Estimated by a model fitted to DFT

Q: What does ML-estimated r²SCAN give for diffusion of silicon-site gold via silicon vacancies in 3C-SiC (F-43m) (singly positive)?
A: The migration barrier is 4.49 eV.

Q: What does ML-estimated r²SCAN give for iodine diffusing interstitially in zinc-blende ZnS (F-43m) (triply positive)?
A: The migration barrier is 1.16 eV.

Q: What does estimated r²SCAN give for diffusion of oxygen-site bromine via oxygen vacancies in zircon-type HfSiO4 (I4_1/amd) (triply positive)?
A: The migration barrier is 3.01 eV.

Q: What does surrogate r²SCAN give for tungsten diffusing interstitially in ZnSe (doubly positive)?
A: The migration barrier is 1.09 eV.

Q: What does ML-HSE give for cobalt diffusing interstitially in anatase TiO2 (I4_1/amd) (doubly positive)?
A: The migration barrier is 0.87 eV.

Q: What does ML-r²SCAN give for diffusion of boron-site sodium via boron vacancies in zinc-blende BAs (F-43m) (triply negative)?
A: The migration barrier is 3.74 eV.

Q: What does estimated r²SCAN give for diffusion of molybdenum-site selenium via molybdenum vacancies in Mo?
A: The migration barrier is 1.58 eV.

Task: estimate the ML-predicted r²SCAN result for palladium diffusing interstitially in diamond-cubic C (Fd-3m) (singly positive).
Answer: migration barrier 3.07 eV

Q: What does ML-estimated HSE give for diffusion of zirconium-site aluminum via zirconium vacancies in tetragonal ZrO2 (P4_2/nmc) (net charge -5)?
A: The migration barrier is 2.61 eV.

Task: estimate the surrogate r²SCAN result for chromium diffusing interstitially in hexagonal BN (P6_3/mmc) (net charge 0).
Answer: migration barrier 0.28 eV

Q: What does ML-r²SCAN give for nitrogen diffusing interstitially in bixbyite In2O3 (Ia-3) (singly positive)?
A: The migration barrier is 1.54 eV.

Task: estimate the ML-r²SCAN result for He migration by the interstitial mechanism in CdTe (F-43m) (zinc-blende, charge 0).
Answer: migration barrier 0.55 eV

Task: estimate the estimated HSE result for arsenic diffusing interstitially in GaN (singly positive).
Answer: migration barrier 1.08 eV

Task: estimate the estimated r²SCAN result for manganese diffusing interstitially in MgO (singly positive).
Answer: migration barrier 0.38 eV

Task: estimate the surrogate r²SCAN result for molybdenum diffusing interstitially in ZnO (doubly positive).
Answer: migration barrier 1.09 eV

Task: estimate the surrogate r²SCAN result for rhenium diffusing interstitially in orthorhombic Si2N2O (Cmc2_1) (net charge 0).
Answer: migration barrier 0.93 eV

Task: estimate the ML-r²SCAN result for silicon diffusing interstitially in rutile SnO2 (P4_2/mnm) (doubly positive).
Answer: migration barrier 1.13 eV

Task: estimate the ML-estimated r²SCAN result for diffusion of silicon-site fluorine via silicon vacancies in Si (singly positive).
Answer: migration barrier 2.23 eV

Q: What does ML-r²SCAN give for iron diffusing interstitially in garnet Y3Al5O12 (Ia-3d) (singly positive)?
A: The migration barrier is 0.55 eV.

Task: estimate the surrogate r²SCAN result for zirconium diffusing interstitially in β-Si3N4 (P6_3/m) (net charge +4).
Answer: migration barrier 0.84 eV

Task: estimate the ML-HSE result for manganese diffusing interstitially in rutile GeO2 (P4_2/mnm) (doubly positive).
Answer: migration barrier 0.44 eV

Q: What does estimated r²SCAN give for bromine diffusing interstitially in orthorhombic YF3 (Pnma) (singly negative)?
A: The migration barrier is 0.84 eV.

Task: estimate the ML-predicted r²SCAN result for C migration by the vacancy mechanism in GaAs (F-43m) (zinc-blende, on Ga's site, paired with a vacancy of Ga, charge -2).
Answer: migration barrier 2.89 eV

Q: What does estimated r²SCAN give for Ta migration by the interstitial mechanism in La2O3 (P-3m1) (hexagonal, charge +1)?
A: The migration barrier is 1.31 eV.

Task: estimate the ML-predicted r²SCAN result for diffusion of fluorine-site chlorine via fluorine vacancies in fluorite-type CaF2 (Fm-3m) (singly positive).
Answer: migration barrier 1.76 eV

Task: estimate the estimated r²SCAN result for F migration by the interstitial mechanism in SrTiO3 (I4/mcm) (tetragonal, charge -1).
Answer: migration barrier 1.01 eV

Task: estimate the ML-r²SCAN result for W migration by the interstitial mechanism in ZnTe (F-43m) (zinc-blende, charge +1).
Answer: migration barrier 1.12 eV